Estimates for ideal, clean interfaces

ML-r2SCAN+rVV10 gives a film of magnesium hydride (110) [P4$_{2}$/mnm] on boron(10$\bar{1}$1) [R$\bar{3}$m] a work of separation of 2.67 J/m².
ML-r2SCAN+rVV10 gives Sb(0001) on TaC(001) (rock salt structure) (remark: this method has passed no lab check, and failed one on pairs that react) a work of separation of 0.75 J/m².
ML-r2SCAN+rVV10 gives a film of iron monostannide (10$\bar{1}$0) [P6/mmm] on magnesium antimonide (0001) [P$\bar{3}$m1] (remark: this method failed a lab check: work of separation) a work of separation of 1.01 J/m².
ML-r2SCAN+rVV10 gives a film of ScPt$_{3}$(111) [Pm$\bar{3}$m] on lanthanum(0001) [P6$_{3}$/mmc] a work of separation of 3.42 J/m².
ML-r2SCAN+rVV10 gives Pm-3m LaPd3(111) on P-3m1 Er2O2Se(0001) (remark: this method failed a lab check: work of separation) a work of separation of 1.21 J/m².
ML-r2SCAN+rVV10 predicts that a film of zinc gallate (100) [Fd$\bar{3}$m] on Ba$_{3}$In$_{2}$O$_{6}$(001) [I4/mmm] has a work of separation of 1.51 J/m².
ML-r2SCAN+rVV10 gives a film of sodium(100) [Im$\bar{3}$m] on ThRh$_{3}$(111) [Pm$\bar{3}$m] a work of separation of 1.33 J/m².
ML-r2SCAN+rVV10 predicts that a film of TmTl(110) [Pm$\bar{3}$m] on tungsten ditelluride (001) [Pmn2$_{1}$] has a work of separation of 1.07 J/m².